Properties predicted by machine learning for materials that may not exist.

Ca2SiO4 (calcium orthosilicate) in P21 was studied in ML-r²SCAN, where its predicted energy gap equals 5.17 eV.

Pb1 Sb1 Th1 in P4/nmm was studied in ML-r²SCAN+rVV10, where its predicted energy gap equals 0.00 eV.